Estimates, from a fitted model

# ML-estimated band gap [electronvolts]; ML-estimated thermal conductivity k [W/(m K)]; ML-estimated hardness [GPa]; ML-estimated volume per atom [Å³]; ML-estimated static dielectric constant
Na4Be(SiSe3)2 | 3.1 0.9 2.18 23.5 9.0
Pb0.89Sn0.11Se | 0.10 1.3 0.53 28.6 292
ordered Ag2Te0.5S2.5 | 1.3 3.3 1.51 20.8 16.6
P21/m K3Y0.98Ce0.02P2O8 | 7.8 1.9 3.35 14.58 8.7
Pr2BeO4 | 4.8 2.8 8.2 12.79 24.1
YSe0.95S0.05BO2 | 3.4 3.7 5.5 18.70 8.9
Gd2N3 | 1.2 4.1 9.3 14.64 23.3
Pb0.93Ge0.07Se | 0.23 1.3 0.54 28.4 263
Cs0.13Li0.87Cl | 8.7 1.4 0.390 20.6 10.0
Tl0.83In0.8Sn0.17Se2 | 1.7 0.42 1.08 28.6 24.3
Y2Zr2O7 | 4.8 2.2 12.5 13.08 33.4
Te0.87Se0.13 | 0.51 1.3 0.83 32.6 37.4
NaNb2P0.7V0.3S10 | 1.5 1.4 2.22 23.1 9.1
GaBi0.02As0.98 | 1.2 20 6.5 22.8 13.4
Sr0.7KZn0.3C2O4F | 5.0 1.5 2.52 13.87 6.7
Zn0.2Hg0.8S | 1.1 0.9 0.94 23.9 17.7
Li0.25Na0.75F | 11.2 8 0.77 11.44 5.9
Sn0.99SeGe0.01 | 0.9 1.5 0.65 26.7 34.5
CsTm2Tl3S5 | 2.2 0.76 1.46 27.7 19.4
I-4 Cu1.813Tl0.037Zn1.1SnS4.1 | 1.5 3.5 3.01 20.1 11.2
Cs2Os0.6Pd0.4I6 | 1.0 0.46 0.78 41.9 7.3
Na2MnGeO4 | 3.3 3.4 3.64 13.77 7.5
BaSiAg2Se4 | 1.8 0.47 1.66 25.8 11.7
SeF6 | 6.8 1.5 0.95 14.77 3.59
Bi2Te0.74Se2.26 | 0.26 1.0 1.13 29.8 99
Tl2NaTmCl6 | 4.4 0.49 0.63 28.2 13.2
Pnma Ba2GaBS5 | 3.3 1.1 2.78 24.6 10.4
Zn2In2Se5 | 2.0 2.0 1.94 25.5 12.2
Cu2Ag2SnS4 | 1.2 0.55 1.59 20.4 12.4
LiHoSe2 | 2.8 2.3 2.02 23.1 16.1
CoTa2O5.85N0.097Sb0.003 | 3.1 3.1 9.3 11.38 33.4
Na2SrSnTe0.2S3.8 | 2.8 1.0 1.64 24.8 11.6